Estimates, from a fitted model

# ML-estimated volume per atom [Å³]; ML-estimated melting point T_m [kelvin]; ML-estimated polycrystalline Young's modulus [GPa]; ML-estimated enthalpy of formation [eV atom⁻¹]; ML-estimated Debye temperature [K]
TbB2BrO4 | 13.59, 1400, 98, -2.92, 374
RbLiSe (Pnma) | 26.7, 1100, 33.3, -1.39, 222
Cr2H9C3S7N3 | 14.67, 620, 20.6, -0.24, 256
Sr-In-Ir compound SrIn4Ir | 23.8, 1200, 91, -0.41, 221
NaErBeO3 (sodium erbium beryllium oxide) | 11.85, 1800, 144, -3.13, 465
GePbSe3 (Pnma, No. 62) | 27.3, 930, 37.2, -0.41, 166
PtC (platinum monocarbide) (P63mc, No. 186) | 11.89, 1400, 196, 0.39, 308
ZnH2C2ClN3 | 13.22, 530, 22.8, -0.14, 259
AuH3NF3 | 11.05, 370, 18.1, -0.89, 183
C7H6N4Sr | 11.28, 640, 27.5, -0.11, 323
Nd2SiO5 (neodymium oxyorthosilicate) | 14.02, 2200, 144, -3.66, 418
SrRh2(SiO4)2 | 12.49, 1600, 129, -2.34, 427
Yb4Si2Se7S3 | 23.3, 1400, 67, -1.51, 219
NdH5S2O8 | 11.02, 640, 42.5, -1.65, 330
Hg3GeH2 | 18.42, 370, 24.2, 0.18, 110
Cs2PLiSe4 | 33.0, 880, 17.1, -1.06, 137
KFeP2H3CO10 | 11.31, 820, 60, -1.92, 423
Cs2Co3H24 (cesium cobalt hydride) | 11.63, 380, 18.1, -0.01, 235
Ga2RhC4S4I7 (P-1, No. 2) | 31.1, 600, 15.7, -0.12, 132
YH5C2PO7 | 10.30, 700, 43.5, -1.73, 381
CaCeI4 (calcium cerium iodide) | 39.2, 1000, 23.5, -1.75, 133
Al1.96Ga0.04PdCl8 (aluminum gallium palladium chloride) | 26.9, 460, 14.9, -1.48, 169
Rb12Mo5F3 (rubidium molybdenum fluoride) | 42.8, 660, 10.6, -0.53, 109
RbNa6H5Cl2O6 | 14.52, 750, 31.0, -1.55, 303